## orthorhombic NaO$_3$Sb (space group Pnma)
ML-HSE results
electronic permittivity: 3.63

## SrTiF6 (space group I4/m)
ML-r²SCAN results
bulk modulus: 40.2 GPa